{"compound": "Pt4In", "space_group": "Cmmm", "method": "ML-r2SCAN meta-GGA", "remark": "without LO-TO splitting", "highest Γ-point phonon frequency [cm^-1]": 199}